In place of calculations or measurements, all entries below give a machine-learned model's estimate of what the named method would yield. Some random noise has been added.

Our ML-HSE06 estimate of the binding energy E$_b$ for neutral defects (positive if bound) for a pair made of O-site H and In-site Ta (H$_{\mathrm{O}}$–Ta$_{\mathrm{In}}$) in bixbyite In$_2$O$_3$ (Ia$\bar{3}$) is about -0.8 eV.
[ML-HSE06] The neutral-pair binding energy (positive when the pair is more stable than its separate neutral parts) for 1L-WSe2 with F substituting for Se sitting right next to an added Ta atom on top of the layer is 2.9 eV.
With exchange and correlation described by ML-HSE06, the binding energy (positive if they attract) (between neutral defects) for a defect pair of B in an interstitial position and a Ti vacancy defect in rutile titanium(IV) oxide (P4_2/mnm, No. 136) is 6.2 eV.
The ML-HSE06 functional places the binding energy of the complex (neutral defects, positive means attraction) for the Ba-Ag pair (Ba_Zn–Ag_i) in zinc-blende SZn (F-43m) at 1.1 eV.
The ML-HSE06 number for the association energy (isolated defects minus complex) for neutral pair from neutral constituents of Al-site Sc next to the Co interstitial in AlN is about 0.6 eV.
[ML-HSE06] The pair binding energy (energy released on pairing) for neutral defects for N on O's site next to interstitial Au in MgO (Fm-3m) is 1.6 eV.
For a Ca–Cu defect pair (Ca_Ga–Cu_i) in beta-Ga2O3, we find the ML-HSE06 association energy (neutral defects, positive if bound) to be 3.70 eV.
At the ML-HSE06 level, the binding energy of the complex (neutral pair from neutral constituents, positive if bound) for the (Ta(Zr)–Ti(i)) defect complex in baddeleyite (ZrO2) is about 0.47 eV.
For the association energy (neutral defects, isolated defects minus complex) for N on O's site next to interstitial Sc in HfZrO4 (Pc, an ordered alloy), the ML-HSE06 value is about 3.9 eV.
For C on Ge's site next to Si on O's site in alpha-quartz GeO2 (P3121), the ML-HSE06 complex binding energy (energy released on pairing) for neutral pair from neutral constituents is 1.7 eV.
For a complex of a hydrogen-for-oxygen substitution and the hafnium interstitial in ceria (CeO2) (Fm-3m, No. 225), the binding energy (positive if they attract) (between neutral defects) expected from ML-HSE06 is 1.71 eV.
For sodium in an interstitial position complexed with a boron monovacancy in c-BN, ML-HSE06 gives the pairing energy for neutral pair from neutral constituents (positive = bound) as 11.2 eV.
